In place of calculations or measurements, all entries below give a machine-learned model's estimate of what the named method would yield. Some random noise has been added.

The short answer is that the estimated HSE06 binding energy (positive if they attract) (between neutral defects) for a complex of interstitial carbon and gallium-site boron in monoclinic Ga2O3 is 1.71 eV.
The estimated HSE06 complex binding energy (neutral pair from neutral constituents, positive if bound) for Si-site W neighboring the vanadium interstitial in disilicon dinitride oxide (Cmc21, no. 36) is 5.2 eV.
What does estimated r²SCAN give for the segregation energy per atom (most stable interface position minus a position inside the semiconductor) of substitutional Sb at the interface that Si(110) forms with Al (remark: an idealized interface)? -1.22 eV.
For one Zn atom in an interstitial position placed at the amorphous Al2Ti2O7-on-Si(100) interface (remark: an idealized interface; a learned potential made the glass), the dopant segregation energy at the estimated r²SCAN level of theory is about -1.2 eV.
Evaluating the pair binding energy (energy released on pairing) for neutral pair from neutral constituents for N at an interstitial site neighboring Re incorporated on the Ga sublattice (Nᵢ–Re_Ga) in beta-Ga₂O₃ (C2/m, #12) with estimated HSE06 gives about 2.4 eV.
With the estimated HSE06 functional, the pairing energy for neutral pair from neutral constituents (> 0 is attractive) for a defect pair of Ag on the Ge site and Se on the Ge site in zinc blende SiGe (F-43m, atomically ordered alloy) works out to 1.2 eV.
Note that the estimated r²SCAN relaxed interfacial work of separation for Nb(110) on fluorite-type BaF2(110) with 1/2 ML of O between them (remark: not checked against measurements) is 0.62 J m⁻².
Result for MoS2 monolayer with a single Te atom replacing S sitting right next to the Ta adatom, estimated HSE06 level, complex binding energy (sum of the two neutral formation energies minus that of the neutral pair): 0.7 eV.
